Output of a DFT surrogate for possibly hypothetical materials

When Al₃InSbP₃ [I-42d] is calculated with ML-r²SCAN+rVV10, the predicted lowest direct bandgap including spin-orbit interaction is 1.26 eV. We ran ML-r²SCAN+rVV10 shifted to the HSE06 gap on Cs₅GeP₃ [Pnma] and found that its RI at 589 nm (along c) is 3.01. We ran ML-r2SCAN on Nb₈V₂PtCN [P4/nmm] and found that its V/N is 15.2 Å3/atom. When BInSb₂ [P-4m2] is calculated with ML-r²SCAN+rVV10 and r²SCAN, the ⟨ħω_LO⟩ is 28.0 meV. We ran ML-HSE06 + spin-orbit coupling on a ZnS₁₋ₓTeₓ (x = 0.375)/Si heterostructure on Ge(110) and found that its predicted band gap E_g of Si is 0.92 eV. When a Ni-for-Ag substitution (Ni_Ag) in Ag₃AsS₄ (silver thioarsenate) [Pmn2₁] (at the allowed chemical potentials that minimize its formation energy) is calculated with ML-r²SCAN with HSE06 band edges (remark: further charges may be stable), the defect formation energy ΔH_D,q (q = -1, E_F = E_V) is 2.43 eV. When interstitial H (Hᵢ) in beta-tellurium trioxide is calculated with ML-r²SCAN with HSE06 band edges (remark: further charges may be stable), the trap depth E_c − E_t (+1/0) is 0.04 eV. When BaLa₃Ge [Pm-3m] is calculated with ML-r2SCAN, the cohesive energy of the solid is 3.82 eV/atom.